Surrogate-model predictions

Calculations on a nearest-neighbor pair of Mg replacing a W atom and substitutional Mg on the W sublattice in 2H-WSe2 (P63/mmc) with ML-HSE06 yield a complex binding energy, Mg_W(0) + Mg_W(0) → Mg_W–Mg_W(0) of 1.59 eV.
Calculations on a nearest-neighbor pair of a potassium interstitial and phosphorus at a silicon site in HfSiO4 (I41/amd) with ML-estimated HSE06 (remark: shallow levels aren't counted) yield an energy of the -2/-4 transition above the valence band top of 6.38 eV.
With estimated HSE06, we obtain for the nearest-neighbour pair of Na at an interstitial site and substitutional Ga on the Zr site in monoclinic ZrO2 a defect-pair binding energy for Ga_Zr(0) + Na_i(+1) → Ga_Zr–Na_i(+1) of 0.63 eV.
With surrogate r2SCAN, we obtain for vacancy-mediated vanadium diffusion on the Zr sublattice in rock-salt ZrN (Fm$\bar{3}$m, cubic) a migration barrier of 3.6 eV.
With ML-predicted r2SCAN, we obtain for C migration by the vacancy mechanism in Ta (Im-3m) (bcc, on Ta's site, paired with a vacancy of Ta) a rate-limiting migration barrier of 1.58 eV.
With ML-predicted HSE06, we obtain for a single Hf vacancy directly beside Na at an interstitial site in monoclinic HfO2 (P21/c) (remark: shallow levels aren't counted) a +1/0 level, VBM-referenced of 1.52 eV.
With surrogate HSE06, we obtain for a single B atom replacing C adjacent to an extra F atom between lattice sites in 3C-SiC a binding energy (attraction positive) for B_C(-1) + F_i(+1) → B_C–F_i(0) of 1.91 eV.
Calculations on the N_O-O_i complex in α-quartz SiO2 with surrogate HSE06 (remark: shallow levels aren't counted) yield a -1/-3 level, VBM-referenced of 6.1 eV.
With ML-estimated HSE06, we obtain for a single Cl atom replacing O immediately neighbouring N occupying one O site in cuprite Cu2O (remark: shallow levels aren't counted) a +1/0 ionization level above the VBM of 0.26 eV.
With ML-HSE06, we obtain for Cr in interstitial configuration in the +2 charge state in rutile GeO2 a long-range migration barrier of 0.95 eV.
Calculations on P on C's site next to Zr on C's site in diamond (C) with surrogate HSE06 (remark: shallow levels aren't counted) yield an energy of the 0/-1 transition below the conduction band bottom of 0.73 eV.
With estimated HSE06, we obtain for Br on Te's site next to P on Te's site in zinc-blende CdTe a binding energy for all-neutral constituents of 1.89 eV.
Calculations on S in interstitial configuration in charge state 0 in GaP (zinc-blende) with ML-predicted r2SCAN yield a migration enthalpy of 0.98 eV.
With surrogate HSE06, we obtain for a vacancy of S next to interstitial O in 2H-MoS2 (P63/mmc) (remark: shallow levels aren't counted) a transition level above valence band (0/-1) of 0.91 eV.
Calculations on one As atom in place of a host O atom paired with one Sc atom in place of a host Ce atom at nearest-neighbour distance in ceria (CeO2) (Fm-3m) with ML-predicted HSE06 yield a fixed-charge binding energy for As_O(+7) + Sc_Ce(-1) → As_O–Sc_Ce(+6) of 2.21 eV.
With ML-r2SCAN, we obtain for Pd_int [+1] in ZnSe (F-43m) (zinc-blende) an energy barrier for diffusion (excluding formation) of 0.33 eV.
With surrogate HSE06, we obtain for the S_O-Zn_Mg pair in B1 MgO (remark: shallow levels aren't counted) a +1/0 level below the conduction band minimum of 5.38 eV.
Calculations on Ti substituting Si and migrating via a Si vacancy in NiSi (Pnma) (orthorhombic) with surrogate r2SCAN yield a migration energy of 1.65 eV.
With ML-HSE06, we obtain for the V_Al-Cu_i complex in corundum (Al2O3) a charge-conserving binding energy for v_Al(0) + Cu_i(+2) → v_Al–Cu_i(+2) of 2.79 eV.
Calculations on the Pd interstitial in charge state +2 in BN (zinc-blende) with ML-predicted r2SCAN yield a rate-limiting migration barrier of 1.91 eV.
Calculations on Mn at an interstitial site immediately neighbouring interstitial H in diamond cubic Si (Fd-3m) with ML-HSE06 yield a complex binding energy for total charge +1 of 1.93 eV.
Calculations on interstitial Hf atoms with charge 0 in ZnTe (zinc-blende) with ML-estimated HSE06 yield a diffusion barrier of 1.37 eV.
Calculations on the H_i defect paired with the Ni_i defect at nearest-neighbour distance in bulk 2H-WS2 with ML-estimated HSE06 (remark: shallow levels aren't counted) yield a charge transition level (+1/0) below the conduction band minimum of 0.84 eV.
Calculations on Re occupying one La site and S occupying one O site on neighbouring sites in rhombohedral perovskite LaAlO3 with ML-predicted HSE06 yield an energy gain upon Re_La(+1) + S_O(0) → Re_La–S_O(+1) of 0.86 eV.
Calculations on the S_N-Si_N complex in wurtzite GaN (P63mc) with surrogate HSE06 yield a binding energy associated with S_N(+1) + Si_N(+1) → S_N–Si_N(+2) of -0.14 eV.
Calculations on Sc on Ti's site next to a vacancy of Ti in anatase TiO2 (I41/amd) with ML-predicted HSE06 (remark: shallow levels aren't counted) yield a 0/-1 ionization level above the VBM of 1.1 eV.
Calculations on the nearest-neighbour pair of substitutional F on the O site and Nb at a site normally held by La in hexagonal La2O3 (P-3m1) with ML-estimated HSE06 (remark: shallow levels aren't counted) yield a -2/-3 level, VBM-referenced of 5.12 eV.
With ML-estimated HSE06, we obtain for the Re_Hf-N_i complex in HfZrO4 (Pc) (an ordered alloy) a binding energy (positive if they attract) (Re_Hf(+1) + N_i(-1) → Re_Hf–N_i(0)) of 0.7 eV.
With ML-estimated HSE06, we obtain for the nearest-neighbour configuration of the F_As substitutional defect and substitutional F on the As site in In0.5Ga0.5As, with In and Ga in alternate (001) planes (the real alloy is mostly random) a binding energy associated with F_As(0) + F_As(+1) → F_As–F_As(+1) of 1.11 eV.
Calculations on a complex of substitutional Mg on the Sn sublattice and interstitial Cu in tetragonal SnO with ML-HSE06 yield a binding energy (positive if they attract) (Mg_Sn(-2) + Cu_i(+1) → Mg_Sn–Cu_i(-1)) of 0.82 eV.
With ML-HSE06, we obtain for F on N's site next to Hf on Si's site in sinoite (Si2N2O) a binding energy with the Fermi level at the conduction band's bottom of 0.36 eV.
With surrogate r2SCAN, we obtain for F_int^+1 in ZnO (wurtzite) a migration energy of 1.38 eV.